Formula & Functional & Interfacial dipole shift [eV] \\
\hline
tetragonal Pt$_{2}$Si(101)/cubic MgO(100) stack, fit 2 & ML-r2SCAN+rVV10 & 1.35 \\